Estimates from a network trained on simulations:

compound  space group  functional  A^U
orthorhombic Ba3Ag2O2  Pnma, No. 62  ML-r2SCAN+rVV10  0.35
tetragonal Ta8In  I4/mmm, No. 139  ML-r²SCAN  0.261
tetragonal ordered MnCu2Te0.5Se3.5  P-42m, No. 111  ML-r2SCAN+rVV10  0.60
triclinic V3Ru3W5Au3  P1, No. 1  ML-r²SCAN  0.43
tetragonal BaMg2P2  I4/mmm, No. 139  ML-r²SCAN  0.84
trigonal Sc3Ru2Co  P-3m1, No. 164  ML-r²SCAN  0.208
VFeB2  P21/m  ML-r²SCAN  0.185
BaPdF6  Fm-3m  ML-r²SCAN  13.9
tetragonal ZrAu5Zn4  P4/mmm, No. 123  ML-r²SCAN  3.3
CaAg2Si  Cmcm  ML-r²SCAN  0.78
monoclinic P6H4Cl2KN2S  P2_1/m, No. 11  ML-r2SCAN+rVV10  1.52
hexagonal Ge3MoTe6S2  P-6m2, No. 187  ML-r2SCAN+rVV10  3.9
trigonal Dy3Mg2Ga25Co8Cu3  P3m1, No. 156  ML-r²SCAN  0.179
monoclinic Ca3CeTa  C2/m, No. 12  ML-r²SCAN  1.70
Li4ReOs3  Cc  ML-r²SCAN  1.16
ZnSO4  Cmcm  ML-r2SCAN+U  0.43